Values estimated by a neural network (not calculations)

When the trigonal Si3N4(10-10)/RbTmS2(10-14) heterojunction is calculated with ML-r²SCAN+rVV10 with HSE06 band edges (remark: 4f levels left out), the VBO (Si3N4 − RbTmS2) is -0.7 eV.
We ran ML-r²SCAN+rVV10 on Sc2MnSi6S11 in P-6m2 and found that its predicted Eg is 0.3 eV.
We ran ML-r²SCAN+U on trigonal NiZnSrF6 in P-31c, trigonal and found that its electron effective mass m* is 9 m0.
When the amorphous SiO2/HfO2 interface modified by an oxide layer of 75 at.% Ba and 25 at.% Ho on a cation basis is calculated with ML-r²SCAN (remark: a learned potential made the glass; this method failed a lab check; the HfO2 is largely crystalline), the threshold voltage shift ΔVth is -1.15 V.
When aluminum replacing arsenic in triclinic LaLi6As3 in P1, triclinic is calculated with ML-HSE06 (remark: further charges may be stable), the ε(+/0) − Ev is 0.3 eV.
When Ag2HgGeTe4 in Pc is calculated with ML-r²SCAN, the κL (avg., isotopically pure, 300 K, r2SCAN-BTE) is 0.4 W m-1 K-1.
We ran ML-r²SCAN on a neutral platinum monovacancy in cubic Pt3Ge7 in Im-3m, cubic (Pt-rich) and found that its defect formation energy is 2.3 eV.
When R-3m LiRhO2(0001) on P-3m1 SrZn2As2(0001) is calculated with ML-r²SCAN+rVV10 with HSE06 band edges, the VBO (LiRhO2 − SrZn2As2) is -1.4 eV.
We ran an ML model of a dielectric-dependent hybrid + spin-orbit coupling on the junction between β-AlGa0.75In0.25O3 and β-AlGaO3 on β-Ga2O3(001) (remark: this method failed a lab check) and found that its CBO (β-AlGaO3 − β-AlIn0.25Ga0.75O3) is 0.4 eV.
We ran ML-HSE06 on rhombohedral AgSc4Li3Se2S6 in R-3m, rhombohedral and found that its predicted Eg is 2.1 eV.
We ran ML-r²SCAN+rVV10 on monoclinic IH in P21/c, monoclinic and found that its predicted Eg is 3.6 eV.
When the monoclinic AlSr2NaP3 (010) surface in C2/m, monoclinic is calculated with ML-r²SCAN+rVV10, the surface energy per unit area is 1.0 J/m^2.